Estimates for ideal, clean interfaces

Fm3̄m Be₂C(111) covered by I4̄2d CuAlS₂(101) | ML-r2SCAN+rVV10 | work of separation per unit area 0.75 J m-2
Pm3̄m YMg(110) covered by Cmcm SrSn(111) | ML-r2SCAN+rVV10 | work of separation per unit area 1.61 J m-2